{"formula": "Fm-3m Au(100) on P63/mmc Ti(10-11)", "xc": "ML-r²SCAN+rVV10", "remark": "this method failed a lab check", "work per unit area to separate the interface into two free surfaces [J/m²]": 4.36}